1. olivine-type CaMnGeO$_4$(101) surface: an ML model of the study of adsorption in HSE06 (starting from r2SCAN's structures) energy of hydrogen adsorption with the Heyd–Scuseria–Ernzerhof (HSE06) functional 0.40 eV
2. Sr$_2$Ni$_{21}$B$_6$(100) surface (Pmma): ML-RPBE E$_{ads}$(H) from RPBE -0.69 eV
3. Zr$_3$GeC$_2$(10$\bar{1}$0) surface (P6$_3$/mmc): an ML model of the study of adsorption in HSE06+D4 (starting from r2SCAN's structures) H adsorption energy (HSE06+D4) -0.32 eV
4. Lu$_7$As$_3$Se$_6$(11$\bar{2}$0) surface (P$\bar{3}$1m): ML-RPBE DFT-RPBE COOH adsorption energy -0.67 eV
5. La$_3$SbTe(001) surface (P2$_1$/m): an ML model of the study of adsorption in HSE06+D4 (starting from r2SCAN's structures) H adsorption energy (HSE06+D4) -1.11 eV
6. RaSr$_2$O$_3$(001) surface (P$\bar{4}$2m): an ML model of the study of adsorption in HSE06 (starting from r2SCAN's structures) energy of fluorine adsorption with the Heyd–Scuseria–Ernzerhof (HSE06) functional 0.51 eV
7. barium iridate(100) surface (Pnma): ML-r²SCAN E$_{ads}$(Cl) from r2SCAN -1.18 eV
8. Mn2S (P-3m1), (01-11) surface: ML-RPBE E$_{ads}$(H) from RPBE -0.01 eV
9. Ni$_4$PtAl(110) surface (C2/m): an ML model of the study of adsorption in HSE06 (starting from r2SCAN's structures) energy of oxygen adsorption with the Heyd–Scuseria–Ernzerhof (HSE06) functional 0.05 eV
10. Ni6Sc2O9 (P-31m), (20-21) surface: an ML model of the study of adsorption in HSE06+D4 (starting from r2SCAN's structures) H adsorption energy (HSE06+D4) 0.21 eV
11. Pt6CuAl5 (Immm), (011) surface: ML-RPBE E$_{ads}$(C) from RPBE 3.64 eV
12. TaCu (P4/nmm), (110) surface: ML-r²SCAN E$_{ads}$(N) from r2SCAN -2.46 eV
13. Mg$_{15}$Bi$_5$Pd$_{12}$Pt$_8$(113) surface (P$\bar{1}$): ML-r²SCAN E$_{ads}$(O) from r2SCAN -0.17 eV
14. Nb$_8$W$_6$O$_7$(001) surface (P4/mmm): ML-r²SCAN E$_{ads}$(C) from r2SCAN 3.34 eV
15. SrTa$_3$Zn(131) surface (C2/m): ML-BEEF-vdW, on RPBE's structures BEEF-vdW hydrogen adsorption energy E$_{ads}$ -0.73 eV
16. LiTa$_2$N$_3$(2$\bar{1}$$\bar{1}$1) surface (P3$_1$12): ML-BEEF-vdW, on RPBE's structures ΔE_OH* (BEEF-vdW) -1.96 eV